Predictions of a model fitted to DFT (not calculations)

With ML-r2SCAN+rVV10 with HSE06 band edges, we obtain for Ni on In's site in CdIn2GeAs4 (space group I-42m) (in the growth that favours it most) (remark: further charges may be stable) a formation energy with Fermi level in mid gap of 1.67 eV.

With ML-HSE06 + SOC, we obtain for the interface of GaPSb (68.75% Sb) with In0.5625Al0.4375As0.6875Sb0.3125 on a (001) In0.5Al0.5As substrate (remark: this method failed a lab check) a hole barrier from the first layer into the second of 0.24 eV.

Calculations on P63/mmc Ti(0001) on Pm-3m CsHgF3(100) with ML-r2SCAN+rVV10 (remark: this method failed a lab check) yield a work of separation of 5.30 J/m².

With ML-RPBE, we obtain for the Ta8CrRu3PtRh (112) surface (space group I-4m2) an adsorption energy of CH3 by RPBE of -0.04 eV.

Calculations on monoclinic HfS3(001) grown on ferroelectric orthorhombic HfO2(110) with ML-r2SCAN+rVV10 with HSE06 band edges yield a valence offset (film less substrate) of -0.04 eV.

With ML-RPBE, we obtain for the LaRhSi (111) surface (space group P2_1/c) an adsorption energy of C by RPBE of 2.46 eV.

With ML-r2SCAN+U and HSE06, we obtain for SrZnFeF7 (space group P2_1/c) an electronic permittivity of 2.32.

With ML-r2SCAN+rVV10, we obtain for I4/m Hf5Te4(110) on Pbam Ca2SnO4(010) (remark: this method failed a lab check) a work of separation of 1.83 J/m².